Formula & Space group & Functional & High-frequency relative permittivity \\
\hline
NaPaO2(CO3) & Pmn21 & ML-r2SCAN and HSE06 & 2.91 \\
LiLaOTe & P4/nmm & ML-HSE06 & 5.61 \\
Na2CaSnS4 & I-4 & ML-r2SCAN and r2SCAN+rVV10 & 3.83 \\
Cs2Li3GaO4 & Ibam & ML-r2SCAN & 3.20 \\